A fitted model's guesses for real and hypothetical materials (not first-principles results).

Calculations on ernstburkeite (C2H30MgO18S2) with ML-DFT (r2SCAN) yield a mean lattice thermal conductivity with one isotope of each element at 300 K by the Boltzmann equation in r2SCAN of 1.58 W/(m K).
Calculations on AuCu5Pd in Imm2 with ML-DFT (r2SCAN) yield a shear modulus of 49 GPa.
With an ML model of the study of a defect (r²SCAN, against HSE06's band edges), we obtain for the Se(N) defect in AlN (aluminum nitride) in P63mc (remark: further charges may be stable) a defect's formation energy in mid-gap, under the growth that favours it of 2.30 eV.
Calculations on monolayer MoSi2N4 on a TaC(100) electrode with ML-r²SCAN+rVV10 yield a unrelaxed work of separation of 0.48 J/m².